Estimates, from a fitted model

Columns: ML-estimated volume per atom [Å^3]; ML-estimated bulk modulus [GPa]; ML-estimated Hill shear modulus [GPa]
Sr5MnYS10 = 24.3 56 25.5
Zr2Ca9B6O22 = 12.41 94 44.7
KC21N18 = 13.01 17.4 11.6
Ba2Zn3P2O2 = 18.66 69 44.7
BaIn3 (Pm-3m) = 30.6 34.6 21.7
LuB6O12 = 10.79 82 49.3
TaBrF8 = 15.95 11.7 7.8
KAl(TeO3)2 = 15.32 43.1 27.1
ordered Cs0.5Li0.5MgCdF5 = 13.92 55 28.2
ordered Ce2Re3Si0.5Ge5.5 = 18.51 136 64
Hg3H4Li2O11 = 11.32 44.3 14.6
KAl3H6W2O14 = 10.94 48.9 37.1
CaV2Se6 = 23.1 38.9 16.1
La5Ru3F2 = 23.0 77 24.9
RbAsS16F6 = 22.8 11.9 6.4
YbN2O8F3 = 14.70 17.8 9.4
K3Cs2LiTeS6 = 31.8 16.7 8.3
KTmCr2H2O9 = 13.58 38.9 17.9
Cs6W11S36 = 27.2 16.7 9.1
KCoPO4·H2O = 11.32 48.6 27.2
Yb7ScO12 = 13.66 155 69
Na6MnBr8 = 28.0 20.2 9.8
O2NSCl2Sb = 21.5 13.0 7.4
Na2TiTeO5 = 13.83 58 31.9
K2Ca2Ta3O10 = 13.79 115 70
NaHf2PdF11 = 14.78 37.8 21.5
KSiSO3F3 = 14.70 18.0 12.9
Ag5Al3Br14 = 30.6 12.8 5.1